CuAu6Ga2 (No. 12), (22-1) surface plane; ML-DFT-r2SCAN; surface energy γ 0.80 J m⁻²
TeS3 (No. 19), (112) surface plane; ML-DFT-r2SCAN; surface energy γ 0.11 J m⁻²